All results below come from a machine-learned surrogate that estimates what the named method would give; none is a calculation or measurement. Some random noise has been added.

We consider W(110) in contact with ZrO₂(110) (polar orthorhombic hafnia structure) across an interface containing C at a coverage of 2/3 ML (remark: not checked against measurements), for which the estimated r²SCAN impurity-modified work of separation is about 0.9 J/m^2.
Estimated r²SCAN | the Ge-on-Si substitution at the interface that Si(110) forms with W (bcc) (remark: an idealized interface) | dopant segregation energy (best interface site relative to the semiconductor interior, negative if the interface is preferred) | 0.4 eV
We report the estimated r²SCAN dopant segregation energy (positive if the dopant prefers the semiconductor interior to every interface site) for an extra vanadium atom between lattice sites at the interface between MoN and Si(110) (remark: an idealized interface) as -1.3 eV.
At the estimated HSE06 level, the binding energy Eb (positive = bound) for neutral pair from neutral constituents for Al on Ge's site next to Cd on Ge's site in zinc-blende SiGe (F-43m, an ordered alloy) is 0.7 eV.
Evaluating the binding energy for neutral pair from neutral constituents (> 0 is attractive) for S on the As site next to a B interstitial in zinc blende AsB with estimated HSE06 gives 1.98 eV.
